Surrogate-model predictions

{"compound": "Rh(111) on MgTiO3(0001) (ilmenite structure)", "method": "ML-r2SCAN+rVV10", "remark": "this method failed a lab check: a work of adhesion's change between two substrates", "work of separation [J/m²]": 1.1}